Crystal	Theory	Remark	n-type barrier height [eV]
NdSF(001) covered by CuAl(10-1)	ML-r2SCAN+rVV10 with HSE06 band edges	this method failed a lab check; 4f levels left out	-0.23
Xe(111) covered by MnPt(101)	ML-r2SCAN+rVV10 with HSE06 band edges	this method failed a lab check	3.29
AlInN2(010) [wurtzite (10-10)] covered by TaS2(0001)	ML-r2SCAN+rVV10 with HSE06 band edges	this method failed a lab check	1.54
La2SiO5(010) covered by SrRuO3(100)	ML-r2SCAN+rVV10 with HSE06 band edges	this method failed a lab check	3.40
YNiBi(110) covered by TiRu(110)	ML-r2SCAN+rVV10 with HSE06 band edges	this method failed a lab check	0.11
In4Sn3O12(01-1) covered by ScB2(11-20)	ML-r2SCAN+rVV10 with HSE06 band edges	this method failed a lab check	-0.68
GaPO4(0001) covered by V2AlC(0001)	ML-r2SCAN+rVV10 with HSE06 band edges	this method failed a lab check	1.41
InN(10-10) covered by PdSb2(100)	ML-r2SCAN+rVV10 with HSE06 band edges	this method failed a lab check	-0.70
P-6m2 TaN(11-20) on C2/c Nb2O5(100)	ML-r2SCAN+rVV10 with HSE06 band edges	this method failed a lab check	0.43
AlF3(0001) covered by MnPt(101), coincidence cell 2	ML-r2SCAN+rVV10 with HSE06 band edges	this method failed a lab check	3.97
Cu2HgGeS4(103) covered by ScPt(110)	ML-r2SCAN+rVV10 with HSE06 band edges	this method failed a lab check	0.28
hexagonal BN(0001) covered by Ta2C(0001)	ML-r2SCAN+rVV10 with HSE06 band edges	this method failed a lab check	2.35
P42/mnm IrO2(100) on Fm-3m CaS(100)	ML-r2SCAN+rVV10 with HSE06 band edges	this method failed a lab check	1.97
Ba3P2O8(0001) covered by Ni2Si(001)	ML-r2SCAN+rVV10 with HSE06 band edges	this method failed a lab check	3.33
CaF2(110) covered by PdTe(0001)	ML-r2SCAN+rVV10 with HSE06 band edges	this method failed a lab check	4.98
Fd-3m ScNi2(100) on P42/mnm FeF2(110), fit 3	ML-r2SCAN+rVV10 with HSE06 band edges	this method failed a lab check	1.85